formula, space group, method, remark, band gap pressure coefficient [meV/GPa]
Ba4 Li1 P7 Ra3 Zn3, No. 5, ML-r2SCAN+rVV10, -, -16
Ba1 Pd1 S3, No. 62, ML-r2SCAN+rVV10, -, -48
Ag1 Cd2 Ga1 S2 Te2, No. 8, ML-r2SCAN+rVV10, -, 47
Al1 Mo1 O4, No. 14, ML-r2SCAN+U, -, -6
Cr1 O25 Si11, No. 5, ML-r²SCAN, -, 25
Na1 Sc1 Se2, No. 59, ML-r2SCAN+rVV10, -, -36
Ag2 Cd1 F6 Mg1, No. 14, ML-r2SCAN+U, -, 1
O8 V2 Zn3, No. 14, ML-r²SCAN, -, -13
Ba2GdTaO6, P21/c, ML-r²SCAN, -, 11
olivine-type NaSmGeO4, -, ML-r²SCAN, 4f levels left out, 39
As1 O6 Y3, No. 148, ML-r2SCAN+U, -, -4
K1 S2, No. 146, ML-r2SCAN+rVV10, -, -31
Hf1 O4 Ti1, No. 88, ML-r²SCAN, -, 7
BaInGeIO6, Pmc21, ML-r²SCAN, -, 19
C24H20Mn3N10O10, No. 2, ML-r2SCAN+rVV10, -, -116
Ag7 Ca8 Cl24 Li1, No. 191, ML-r²SCAN, -, 21
Cd1 H4 Li2, No. 2, ML-r2SCAN+U, -, -39
MnLaInSe3, Cmcm, ML-r2SCAN+rVV10, -, -139
Ba9 Bi5 P2 Zn2, No. 4, ML-r2SCAN+rVV10, -, -10
Fe2 Mg1 O6 Ru1, No. 12, ML-r²SCAN, -, -6
C7H14ClNS2Sn, P-1, ML-r2SCAN+rVV10, -, -36
As2 Cu9 P3 Te20 Zn6, No. 31, ML-r2SCAN+rVV10, -, 5
As3 Sr3 Y1, No. 64, ML-r2SCAN+rVV10, -, -43
F29 Fe1 Pd4 Sn2 Tl2, No. 2, ML-r2SCAN+U, -, -28